Surrogate-model predictions

compound & method & remark & work of separation [J/m²] \\
\hline
Pt(111) in contact with Al-terminated Ti$_3$AlC$_2$(0001) & surrogate r²SCAN+rVV10 & this method has passed no lab check, and failed one on pairs that react & 4.86 \\
tetragonal CoPt(101)/hexagonal TaB$_2$(10$\bar{1}$2) interface & surrogate r²SCAN+rVV10 & - & 3.59 \\